Estimated by a model fitted to DFT

* P63/mmc Ti3Al(0001) on Fd-3m LaNi2(111): ML-predicted r2SCAN+rVV10 work of separation 2.76 J/m²
* ZnTe (110)/TiPtSn (110) interface: ML-predicted r2SCAN+rVV10 work of separation 1.8 J/m²
* NiSb (10-10)/ZnAs2 (100) interface: ML-predicted r2SCAN+rVV10 (remark: this method failed a lab check: work of separation) work of separation 0.65 J/m²
* Pd4S (110)/MnPt (001) interface: ML-predicted r2SCAN+rVV10 work of separation 3.79 J/m²
* Dy (10-10)/RbF (100) interface: ML-predicted r2SCAN+rVV10 (remark: this method failed a lab check: work of separation) work of separation 0.56 J/m²
* R-3m RbErO2(10-14) on I41/a SrWO4(112): ML-predicted r2SCAN+rVV10 work of separation 0.88 J/m²
* Li (110)/BiOBr (001) interface: ML-predicted r2SCAN+rVV10 (remark: this method failed a lab check: work of separation) work of separation 0.78 J/m²
* Ca3WO6 (001)/Ba3P4 (010) interface: ML-predicted r2SCAN+rVV10 work of separation 0.72 J/m²
* P63/mmc Ta4AlC3(0001) on Pm-3m TaIr3(111): ML-predicted r2SCAN+rVV10 work of separation 5.69 J/m²
* α-W (100)/LiZnN (100) interface: ML-predicted r2SCAN+rVV10 (remark: this method failed a lab check: work of separation) work of separation 3.03 J/m²
* MnF2 (100)/MgSiN2 (100) interface: ML-predicted r2SCAN+rVV10 work of separation 1.87 J/m²
* TaN (10-10) (P-62m)/ZnSe (110) interface: ML-predicted r2SCAN+rVV10 (remark: this method failed a lab check: work of separation) work of separation 1.65 J/m²
* Nb3B2 (111)/Ru (10-10) interface: ML-predicted r2SCAN+rVV10 work of separation 5.88 J/m²
* Cd (0001)/Pd7Se4 (110) interface: ML-predicted r2SCAN+rVV10 work of separation 1.93 J/m²
* ScPt3 (100)/cubic ZrO2 (110) interface: ML-predicted r2SCAN+rVV10 (remark: this method failed a lab check: work of separation) work of separation 1.98 J/m²
* Sr3Ti2O7 (001)/TlInS2 (10-10) interface: ML-predicted r2SCAN+rVV10 work of separation 0.55 J/m²
* Rh(001) on V-ended VB2(0001) (aluminium diboride structure): ML-predicted r2SCAN+rVV10 (remark: this method has passed no lab check, and failed one on pairs that react) work of separation 6.68 J/m²
* P6/mmm TiB2(10-12) on P6/mmm AlB2(10-11): ML-predicted r2SCAN+rVV10 work of separation 3.71 J/m²
* Ta2Ni (211)/Rh2P (111) interface: ML-predicted r2SCAN+rVV10 work of separation 4.61 J/m²
* AlP (100)/NaHoS2 (10-14) interface: ML-predicted r2SCAN+rVV10 work of separation 1.11 J/m²
* SrSi6N8 (010)/LiF (100) interface: ML-predicted r2SCAN+rVV10 work of separation 0.75 J/m²
* CaHI (001)/GaAs (100) interface: ML-predicted r2SCAN+rVV10 work of separation 0.32 J/m²
* P6/mmm AlB2(10-11) on P42/mnm MgF2(101): ML-predicted r2SCAN+rVV10 (remark: this method failed a lab check: work of separation) work of separation 0.58 J/m²
* Hf2S (0001)/Ni3S2 (21-31) interface: ML-predicted r2SCAN+rVV10 work of separation 3.74 J/m²